* LiMo$_7$AsN$_{16}$ in P$\bar{6}$: ML-r2SCAN ion-clamped dielectric constant 12.7
* Cs4CaI3Br3 in R-3c: ML-r²SCAN and r²SCAN+rVV10 ion-clamped dielectric constant 2.82